Estimated by a model fitted to DFT

Crystal  Case  Theory  Binding energy in the neutral charge state [eV]
wurtzite BeO  Ca substituting for Be and the O monovacancy side by side  ML-estimated HSE06  1.98